{"compound": "Sc3CoC4 on Ga2AsSb(001)", "method": "ML-r2SCAN with HSE06 band edges", "remark": "this method failed a lab check", "electron barrier [eV]": -0.05}